Surrogate-model predictions for real and hypothetical materials

[ML-DFT (r2SCAN)] K2Rb2PbO4 (Fddd): high-frequency dielectric constant = 3.05